These calculated values have been blurred a little, so none is exact

* polar orthorhombic HfO2, complex of a Sr_Hf substitution and an O vacancy: approximate HSE06 distance of the -1/-2 level below the conduction band 1.32 eV